# ML estimates for known or invented materials

ML-r2SCAN predicts that Ca2LaBiN (P4/mmm, No. 123) has a hydrostatic bulk modulus of 63 GPa. ML-r2SCAN+rVV10 and PBEsol+U predicts that MgGa2Te3O (P1, No. 1) has a highest polar longitudinal frequency of 587 cm-1. ML-r2SCAN gives La2Y4Al3Fe2Si4 (R-3m, No. 166) a largest atomic moment of 2.31 μB. ML-r2SCAN+rVV10 predicts that the interface between Ir (001) and 4H-type SiC (11−20) (remark: this method failed a lab check) has a contact angle of 77 degrees.